# Properties predicted by machine learning for known or invented materials

KNbBr<sub>6</sub> in C2/m; ML-r2SCAN+rVV10 shifted to the HSE06 gap; energy at which direct absorption first reaches 10 per micrometre: 2.4 eV
C<sub>15</sub>H<sub>12</sub>N<sub>2</sub>O<sub>2</sub>S in P2<sub>1</sub>; ML-r2SCAN+rVV10 shifted to the HSE06 gap; energy at which direct absorption first reaches 10 per micrometre: 3.8 eV